compound  space group  theory  result
Hf2Al5CoB  P-62m  ML-r2SCAN  reflectance (650 nm) 54.2 %
KCrSnS4  Pm  ML-HSE06  predicted least direct gap 2.47 eV
Fr3PdH5  P4/mbm  ML-r2SCAN  hole polaron mass 1.25 m_e
Cu2ZnF6  Pnnm  ML-r2SCAN  mean longitudinal polar phonon 46.9 meV
Ir5Pd  Cmmm  ML-r2SCAN  interband ε2 (5 eV) 5.14
Ca2ZrNiPbO6  P-3m1  ML-r2SCAN+U  minimum lattice thermal conductivity 1.15 W/(m K)
YMg  Cmcm  ML-r2SCAN  net moment 0.003 μB/atom
cesium magnesium iodide  C2/c  ML-r2SCAN+rVV10  predicted least direct gap 3.97 eV
hexagonal ZrNi3(0001) deposited on cubic ZrO2(111)  -  ML-r2SCAN+rVV10  shortest distance across 2.02 Å
Sc2Pt2Au  P4/mbm  ML-r2SCAN  cohesive energy with spin-orbit coupling 5.46 eV/atom
Rh12Ni17  I-43m  ML-r2SCAN  size of the spin polarisation at Fermi level 55.0 %
GeAs2O5  Pnma  ML-r2SCAN+rVV10  elastic constant (C44) 23.1 GPa
Al12Zn8Ir3Au  P4mm  ML-r2SCAN  sunlight absorbed by an opaque piece 34.2 %
Ca2Y9In3P3Ru2  R3m  ML-r2SCAN  reflectance (633 nm) 44.6 %
Cu2PdSi  Cmce  ML-r2SCAN  formation energy with spin-orbit coupling -0.25 eV/atom
CoAlF6  P-1  ML-r2SCAN+U+rVV10  density 3.78 g/cm³